Estimated by a model fitted to DFT

Formula  Space group  Case  Method  Remark  Result
ZrSiO4  I41/amd  Li_Zr-H_i pair  ML-predicted HSE06  shallow levels aren't counted  ε(+1/0) referenced to the valence band edge 0.47 eV
bixbyite In2O3  Ia-3  N replacing an O atom next to an extra, interstitial Na atom  estimated HSE06  shallow levels aren't counted  +4/+3 level, VBM-referenced 0.82 eV
zinc-blende GaP  F-43m  complex of Y substituting for Ga and a single Sb atom replacing Ga at nearest-neighbour separation  surrogate HSE06  shallow levels aren't counted  thermodynamic +2/0 level above the valence band 1.26 eV
rhombohedral LaAlO3  -  Sc occupying one Al site and one Ga atom in place of a host Al atom side by side  ML-predicted HSE06  shallow levels aren't counted  transition level for +1/0 relative to the VBM 0.23 eV
4H-SiC  -  B substituting for Si and Au at a site normally held by C side by side  ML-HSE06  shallow levels aren't counted  +2/+1 charge-state transition energy above the VBM 0.02 eV
tetragonal SrTiO3  -  nearest-neighbour configuration of the Na_Ti substitutional defect and interstitial Fe  surrogate HSE06  shallow levels aren't counted  -1/-2 level, VBM-referenced 1.83 eV
zinc-blende GaAs  -  single C interstitial adjacent to the Sb_Ga substitutional defect  ML-estimated HSE06  shallow levels aren't counted  position of the +2/+1 level above the VBM 0.44 eV
wurtzite GaN  -  Li_i defect paired with C substituting for Ga at nearest-neighbour distance  estimated HSE06  shallow levels aren't counted  ε(+1/0) referenced to the valence band edge 2.9 eV
quartz (SiO2)  P3221  nearest-neighbor pair of a Zr_Si substitution and a Na_Si substitution  surrogate HSE06  shallow levels aren't counted  transition level for -1/-2 relative to the VBM 3.97 eV
β-Ga2O3  C2/m  Li_Ga-Lu_Ga complex  surrogate HSE06  shallow levels aren't counted  transition level above valence band (+1/0) 0.98 eV
wurtzite ZnO  -  complex of C in place of one O atom and a Ga atom occupying a Zn site  estimated HSE06  shallow levels aren't counted  +3/+1 charge-state transition energy above the VBM 0.22 eV
bulk hexagonal BN  -  B_N-Cu_i pair  ML-estimated HSE06  shallow levels aren't counted  +2/+1 ionization level above the VBM 0.57 eV
C  Fd-3m  Fe atom at an interstitial site beside N in place of one C atom  ML-HSE06  shallow levels aren't counted  thermodynamic +1/0 level above the valence band 3.21 eV
wurtzite AlN  P63mc  substitutional zirconium on the aluminum sublattice beside tin in place of one aluminum atom  estimated HSE06  shallow levels aren't counted  0/-1 level, VBM-referenced 4.63 eV
HfZrO4  Pc  Br on O's site next to interstitial Cu, an ordered alloy  ML-estimated HSE06  shallow levels aren't counted  energy of the 0/-1 transition above the valence band top 5.13 eV
wurtzite BeO  -  C on Be's site next to La on Be's site  ML-predicted HSE06  shallow levels aren't counted  transition level above valence band (+3/+1) 4.33 eV